Machine-learning estimates, not calculations

| crystal | functional | remark | separation work [J/m²] |
|---|---|---|---|
| Al (111) on a NbSi2 (0001) substrate | estimated r²SCAN+rVV10 | this method has passed no lab check, and failed one on pairs that react | 2.71 |